Machine-learning estimates for known or invented materials (not simulated directly):

| compound | space group | method | Young's modulus [GPa] |
|---|---|---|---|
| Ca-Mg-Cu compound CaMgCu10 | #47 | ML-r2SCAN | 120 |